Within ML-r2SCAN+rVV10, Rh(001) on W2C(111) (ζ-Fe2N structure) (remark: this method failed a lab check) is found to have a separation work of 4.74 J/m².

Within ML-r2SCAN+rVV10, an Ir(001)/BaO-ended BaZrO3(001) (cubic perovskite type) stack (remark: this method failed a lab check) is found to have a separation work of 1.26 J/m².

a Pd(111)/ScB2(10−11) (aluminium diboride type) stack was studied in ML-r2SCAN+rVV10 (remark: this method failed a lab check), where its separation work equals 4.13 J/m².

Cu(001) on TiO2(110) (rutile structure) was studied in ML-r2SCAN+rVV10 (remark: this method failed a lab check), where its separation work equals 1.36 J/m².

a Cd(0001)/TiSi2(010) (C49 structure) stack was studied in ML-r2SCAN+rVV10 (remark: this method failed a lab check), where its separation work equals 1.38 J/m².

Within ML-r2SCAN+rVV10, a Pt(001)/HfSi(210) (FeB type) stack (remark: this method failed a lab check) is found to have a separation work of 4.98 J/m².

Within ML-r2SCAN+rVV10, a NiAl(110)/LiTaO3(10−10) (lithium niobate type) stack (remark: this method failed a lab check) is found to have a separation work of 1.04 J/m².

Within ML-r2SCAN+rVV10, an Ir(001)/Ga-ended Ti2GaC(0001) (211 MAX type) stack (remark: this method failed a lab check) is found to have a separation work of 5.07 J/m².

a W(110)/TaSi2(0001) (C40 type) stack was studied in ML-r2SCAN+rVV10 (remark: this method failed a lab check), where its separation work equals 5.44 J/m².

Within ML-r2SCAN+rVV10, an Al(111)/CaO(001) (rock salt type) stack (remark: this method failed a lab check) is found to have a separation work of 0.83 J/m².

a CuZn(110)/Ni2Si(101) (Co2Si type) stack was studied in ML-r2SCAN+rVV10 (remark: this method failed a lab check), where its separation work equals 3.24 J/m².

CuAu(101) on IrO2(100) (rutile structure) was studied in ML-r2SCAN+rVV10 (remark: this method failed a lab check), where its separation work equals 2.07 J/m².

Within ML-r2SCAN+rVV10, a RuAl(110)/PtSi(210) (MnP type) stack (remark: this method failed a lab check) is found to have a separation work of 3.25 J/m².

an Ag(111)/MoB2(10−14) (rhombohedral MoB2 type) stack was studied in ML-r2SCAN+rVV10 (remark: this method failed a lab check), where its separation work equals 2.33 J/m².

Within ML-r2SCAN+rVV10, a Na(110)/WB(112) (α-MoB type) stack (remark: this method failed a lab check) is found to have a separation work of 1.43 J/m².

Tl(0001) on MgWO4(010) (wolframite structure) was studied in ML-r2SCAN+rVV10 (remark: this method failed a lab check), where its separation work equals 0.40 J/m².

Within ML-r2SCAN+rVV10, a Cu(001)/La-ended La2SiO5(010) (X1 oxyorthosilicate type) stack (remark: this method failed a lab check) is found to have a separation work of 0.94 J/m².

Within ML-r2SCAN+rVV10, a Fe(110)/IrO2(100) (rutile type) stack (remark: this method failed a lab check) is found to have a separation work of 4.12 J/m².

Within ML-r2SCAN+rVV10, an In(101)/Bi2O3(−101) (bismite type) stack (remark: this method failed a lab check) is found to have a separation work of 0.52 J/m².

Within ML-r2SCAN+rVV10, Ag(111) on NaTaO3(001) (orthorhombic perovskite structure) (remark: this method failed a lab check) is found to have a separation work of 0.59 J/m².

an Al(001)/LaAlO3(11−20) (rhombohedral perovskite type) stack was studied in ML-r2SCAN+rVV10 (remark: this method failed a lab check), where its separation work equals 1.26 J/m².

Within ML-r2SCAN+rVV10, an Al(111)/CaZrO3(001) (orthorhombic perovskite type) stack (remark: this method failed a lab check) is found to have a separation work of 1.26 J/m².

a Ta(110)/B-ended ZrB2(0001) (aluminium diboride type) stack was studied in ML-r2SCAN+rVV10 (remark: this method failed a lab check), where its separation work equals 6.59 J/m².

Within ML-r2SCAN+rVV10, a Pt3Sn(111)/YF3(010) (β-YF3 type) stack (remark: this method failed a lab check) is found to have a separation work of 0.40 J/m².

a Pd(111)/CaTiO3(100) (orthorhombic perovskite type) stack was studied in ML-r2SCAN+rVV10 (remark: this method failed a lab check), where its separation work equals 1.09 J/m².

a Ru(0001)/Y-ended YB2(0001) (aluminium diboride type) stack was studied in ML-r2SCAN+rVV10 (remark: this method failed a lab check), where its separation work equals 3.97 J/m².

Within ML-r2SCAN+rVV10, an Al(001)/TiSi2(111) (C49 structure) stack (remark: this method failed a lab check) is found to have a separation work of 1.93 J/m².

a Pd(111)/N-ended Ta2N(−12−11) (ε-Fe2N type) stack was studied in ML-r2SCAN+rVV10 (remark: this method failed a lab check), where its separation work equals 3.90 J/m².

Within ML-r2SCAN+rVV10, a Rh(111)/Ti-ended Ti2GaC(0001) (211 MAX type) stack (remark: this method failed a lab check) is found to have a separation work of 6.19 J/m².

Within ML-r2SCAN+rVV10, NiAl(110) on CaCO3(10−14) (calcite structure) (remark: this method failed a lab check) is found to have a separation work of 0.60 J/m².

In(101) on WC-ended W2C(110) (ζ-Fe2N structure) was studied in ML-r2SCAN+rVV10 (remark: this method failed a lab check), where its separation work equals 2.44 J/m².

Within ML-r2SCAN+rVV10, a Na(110)/In2O3(0001) (corundum structure) stack (remark: this method failed a lab check) is found to have a separation work of 1.72 J/m².